Estimates for ideal, clean interfaces

[ML-estimated r2SCAN+rVV10] P63/mcm Ti5Si3(0001) on Pm-3n Nb3Pt(111): work of separation = 4.79 J/m²
[ML-estimated r2SCAN+rVV10] bct In(101) on a rhombohedral BaSiF6(11-20) substrate (remark: this method failed a lab check: work of separation): work of separation = 0.25 J/m²
[ML-estimated r2SCAN+rVV10] cubic LaSn3(110) on a face-centered cubic Rh(100) substrate: work of separation = 3.54 J/m²
[ML-estimated r2SCAN+rVV10] P63/mmc Cr2AlC(0001) on C2/m Ca3V2O8(100) (remark: this method failed a lab check: work of separation): work of separation = 1.43 J/m²
[ML-estimated r2SCAN+rVV10] cubic Li2AgSb(110) on a tetragonal PbTiO3(100) substrate: work of separation = 1.3 J/m²
[ML-estimated r2SCAN+rVV10] Mg(0001)/C-terminated Ti3AlC(111) interface (remark: this method has passed no lab check, and failed one on pairs that react): work of separation = 2.53 J/m²
[ML-estimated r2SCAN+rVV10] monoclinic MoTe2(001) on a tetragonal Ni2B(211) substrate: work of separation = 1.35 J/m²
[ML-estimated r2SCAN+rVV10] β-Co(100) on a tetragonal Mo2B(211) substrate: work of separation = 4.67 J/m²
[ML-estimated r2SCAN+rVV10] orthorhombic LaBO3(011) on a hexagonal MoSe2(0001) substrate: work of separation = 0.41 J/m²
[ML-estimated r2SCAN+rVV10] orthorhombic YGe(001) on a hexagonal PtSn(10-10) substrate: work of separation = 1.97 J/m²
[ML-estimated r2SCAN+rVV10] orthorhombic CaAg(010) on a rhombohedral RbHoSe2(11-20) substrate (remark: this method failed a lab check: work of separation): work of separation = 0.96 J/m²
[ML-estimated r2SCAN+rVV10] tetragonal TiAl3(101) on a hexagonal NbN(10-11) substrate: work of separation = 3.24 J/m²
[ML-estimated r2SCAN+rVV10] hexagonal YSi2(11-20) on an orthorhombic InOF(011) substrate (remark: this method failed a lab check: work of separation): work of separation = 1.06 J/m²
[ML-estimated r2SCAN+rVV10] NaCl-type InTe(111) on a tetragonal MoSi2(110) substrate: work of separation = 1.69 J/m²
[ML-estimated r2SCAN+rVV10] P213 CoSi(110) on Pm-3m Ni3Si(110): work of separation = 4.26 J/m²
[ML-estimated r2SCAN+rVV10] P6/mmm YB2(10-11) on Fm-3m MgS(100) (remark: this method failed a lab check: work of separation): work of separation = 0.9 J/m²
[ML-estimated r2SCAN+rVV10] TiAl(101)/WO2(111) interface (remark: this method has passed no lab check, and failed one on pairs that react): work of separation = 3 J/m²
[ML-estimated r2SCAN+rVV10] Ni(001)/WB(110) interface (remark: this method has passed no lab check, and failed one on pairs that react): work of separation = 4.32 J/m²
[ML-estimated r2SCAN+rVV10] cubic YMg(100) on a FeB-type TiB(001) substrate: work of separation = 3.11 J/m²
[ML-estimated r2SCAN+rVV10] P41212 TeO2(110) on P63/mmc TlInS2(0001): work of separation = 0.65 J/m²
[ML-estimated r2SCAN+rVV10] Pnma CaH2(100) on Fm-3m RbBr(100): work of separation = 0.27 J/m²
[ML-estimated r2SCAN+rVV10] Fm-3m Co2FeAl(100) on I41/a BaWO4(001) (remark: this method failed a lab check: work of separation): work of separation = 1.1 J/m²
[ML-estimated r2SCAN+rVV10] rhombohedral Bi3Se4(0001) on a tetragonal Dy2O2Te(101) substrate (remark: this method failed a lab check: work of separation): work of separation = 0.45 J/m²
[ML-estimated r2SCAN+rVV10] Pm-3m ScF3(110) on I4mm BaSrTi2O6(100) [perovskite (110)]: work of separation = 2.15 J/m²
[ML-estimated r2SCAN+rVV10] hexagonal Mg(10-10) on a palmierite-type Ba3P2O8(01-15) substrate (remark: this method failed a lab check: work of separation): work of separation = 0.88 J/m²
[ML-estimated r2SCAN+rVV10] C49 HfGe2(010) on a wurtzite-stannite Cu2HgSiS4(010) substrate (remark: this method failed a lab check: work of separation): work of separation = 1.26 J/m²
[ML-estimated r2SCAN+rVV10] cubic SrS(100) on a rhombohedral RbSmS2(0001) substrate: work of separation = 0.17 J/m²
[ML-estimated r2SCAN+rVV10] Fm-3m Ir(111) on Pm-3m TiIr3(110): work of separation = 5.01 J/m²
[ML-estimated r2SCAN+rVV10] I4/m Nb5Se4(100) on I4/mmm Y2BiO2(103): work of separation = 0.56 J/m²
[ML-estimated r2SCAN+rVV10] Pm-3m TiIr3(100) on R-3m CdCl2(0001) (remark: this method failed a lab check: work of separation): work of separation = 1.06 J/m²
[ML-estimated r2SCAN+rVV10] body-centered cubic Ta(100) on a cubic Co2MnGa(100) substrate: work of separation = 5.09 J/m²
[ML-estimated r2SCAN+rVV10] marcasite-type NiSb2(010) on a cubic ThO2(111) substrate (remark: this method failed a lab check: work of separation): work of separation = 0.47 J/m²